Estimated by a model fitted to DFT

estimated HSE06 predicts that the first-neighbour pair formed by a vacant Al site and a single S atom replacing O in theta-Al2O3 has a reaction energy gain for S_O(0) + v_Al(-1) → S_O–v_Al(-1) of 3.83 eV.

estimated HSE06 predicts that a complex of a Ba atom occupying a Hf site and P on the O site in monoclinic HfO2 [P21/c] has a reaction energy gain for Ba_Hf(-2) + P_O(+5) → Ba_Hf–P_O(+3) of 4.19 eV.

ML-HSE06 predicts that a complex of an Ag_Zn substitution and a missing Zn atom in zinc-blende ZnSe has a binding energy at E_F = the conduction band's bottom of -0.61 eV.

surrogate r2SCAN predicts that interstitial N atoms in the +1 charge state in ZrO2 (monoclinic) has an energy barrier for diffusion (excluding formation) of 2.32 eV.